Machine-learning estimates, not calculations

At the surrogate r²SCAN+rVV10 level, Fd-3m LiGa(111) on Cmcm Y3Ge4(001) shows a work of separation (WoS) of 1.54 J/m². At the surrogate r²SCAN+rVV10 level, Im-3m Nb(110) on P21/c Co2Al9(101) shows a work of separation (WoS) of 3.95 J/m². According to surrogate r²SCAN+rVV10, the double perovskite Ca$_{3}$WO$_{6}$(010)/hexagonal CaP(10$\bar{1}$0) interface has a work of separation (WoS) of 2.15 J/m². At the surrogate r²SCAN+rVV10 level, the hexagonal NbSe$_{2}$(0001)/rhombohedral MgTiO$_{3}$(0001) interface (remark: this method failed a lab check: work of separation) shows a work of separation (WoS) of 0.53 J/m². At the surrogate r²SCAN+rVV10 level, the rhombohedral B$_{13}$C$_{2}$(0001)/trigonal BaMg$_{2}$Sb$_{2}$(0001) interface (remark: this method failed a lab check: work of separation) shows a work of separation (WoS) of 1.65 J/m². According to surrogate r²SCAN+rVV10, the orthorhombic Bi$_{2}$GeO$_{5}$(100)/tetragonal BaSrTi$_{2}$O$_{6}$(100) [perovskite (110)] interface has a work of separation (WoS) of 1.63 J/m². At the surrogate r²SCAN+rVV10 level, Ag(001) on YF3(001) (β-YF3 structure) (remark: this method failed a lab check: a work of adhesion's change between two substrates) shows an interfacial cleavage energy of 0.55 J/m². According to surrogate r²SCAN+rVV10, the monoclinic ZrS$_{3}$(001)/paraelectric BaAl$_{2}$O$_{4}$(0001) interface has a work of separation (WoS) of 0.39 J/m². According to surrogate r²SCAN+rVV10, the tetragonal Ca$_{4}$Sb$_{2}$O(001)/P-AuBr(001) interface has a work of separation (WoS) of 0.33 J/m². At the surrogate r²SCAN+rVV10 level, the GaSe(0001) (P6$_{3}$/mmc)/tetragonal Ga$_{2}$Te$_{5}$(101) interface shows a work of separation (WoS) of 0.2 J/m². According to surrogate r²SCAN+rVV10, the hexagonal NdGa$_{2}$(10$\bar{1}$1)/tetragonal BaSe$_{3}$(100) interface (remark: this method failed a lab check: work of separation) has a work of separation (WoS) of 2.01 J/m². According to surrogate r²SCAN+rVV10, the cubic LaMg(110)/tetragonal BiOI(001) interface (remark: this method failed a lab check: work of separation) has a work of separation (WoS) of 0.67 J/m². According to surrogate r²SCAN+rVV10, the rhombohedral In$_{6}$WO$_{12}$(0001)/trigonal HfSe$_{2}$(0001) interface has a work of separation (WoS) of 0.35 J/m². According to surrogate r²SCAN+rVV10, the fcc Pd(100)/trigonal AgScSe$_{2}$(10$\bar{1}$4) interface (remark: this method failed a lab check: work of separation) has a work of separation (WoS) of 2.04 J/m². According to surrogate r²SCAN+rVV10, the L21 Co$_{2}$FeAl(110)/orthorhombic Ag$_{2}$SO$_{4}$(011) interface (remark: this method failed a lab check: work of separation) has a work of separation (WoS) of 1.55 J/m². At the surrogate r²SCAN+rVV10 level, Pm-3m LiTl(100) on P42/mnm TaO2(100) shows a work of separation (WoS) of 1.28 J/m². At the surrogate r²SCAN+rVV10 level, the orthorhombic Zr$_{3}$AlN(010)/rhombohedral Ti$_{8}$C$_{5}$(01$\bar{1}$2) interface shows a work of separation (WoS) of 3.05 J/m². At the surrogate r²SCAN+rVV10 level, Im-3m Li(110) on Pm-3m NdB6(111) shows a work of separation (WoS) of 1.48 J/m². According to surrogate r²SCAN+rVV10, the rutile IrO$_{2}$(110)/chalcopyrite-type CuPN$_{2}$(101) interface (remark: this method failed a lab check: work of separation) has a work of separation (WoS) of 1.43 J/m². According to surrogate r²SCAN+rVV10, the β-Zr$_{2}$N$_{2}$S(0001)/antifluorite K$_{2}$Te(111) interface has a work of separation (WoS) of 0.27 J/m². At the surrogate r²SCAN+rVV10 level, the orthorhombic PtGe$_{2}$(010)/orthorhombic PdGe(011) interface shows a work of separation (WoS) of 2.1 J/m². According to surrogate r²SCAN+rVV10, the orthorhombic CsPbBr$_{3}$(010)/cubic ZnSe(110) interface has a work of separation (WoS) of 0.42 J/m². According to surrogate r²SCAN+rVV10, the cubic Laves phase PrPt$_{2}$(110)/orthorhombic perovskite NaMgF$_{3}$(001) interface (remark: this method failed a lab check: work of separation) has a work of separation (WoS) of 1.1 J/m². At the surrogate r²SCAN+rVV10 level, P-6m2 MoP(10-11) on P-6m2 GaSe(0001) (remark: this method failed a lab check: work of separation) shows a work of separation (WoS) of 0.73 J/m². According to surrogate r²SCAN+rVV10, the β-WP$_{2}$(010)/orthorhombic NbB(010) interface has a work of separation (WoS) of 3.77 J/m². At the surrogate r²SCAN+rVV10 level, the tetragonal Hf$_{3}$Si$_{2}$(100)/hexagonal MoTe$_{2}$(0001) interface (remark: this method failed a lab check: work of separation) shows a work of separation (WoS) of 1.13 J/m². At the surrogate r²SCAN+rVV10 level, the orthorhombic PbBr$_{2}$(001)/orthorhombic OsAs$_{2}$(010) interface shows a work of separation (WoS) of 0.59 J/m². At the surrogate r²SCAN+rVV10 level, the fcc Co(110)/cubic Nb$_{3}$Al$_{2}$C(100) interface shows a work of separation (WoS) of 4 J/m². At the surrogate r²SCAN+rVV10 level, the spinel Co$_{3}$O$_{4}$(100)/orthorhombic SiSe$_{2}$(110) interface shows a work of separation (WoS) of 0.68 J/m². At the surrogate r²SCAN+rVV10 level, the monoclinic ZrTe$_{3}$(001)/hexagonal Zr$_{5}$Al$_{3}$C(10$\bar{1}$1) interface shows a work of separation (WoS) of 1.86 J/m². According to surrogate r²SCAN+rVV10, the α-Pa(101)/NaTl-type LiGa(100) interface has a work of separation (WoS) of 2.73 J/m². According to surrogate r²SCAN+rVV10, Pm-3m CuAu3(110) on Cmc21 Sr2Nb2O7(010) (remark: this method failed a lab check: work of separation) has a work of separation (WoS) of 1.02 J/m².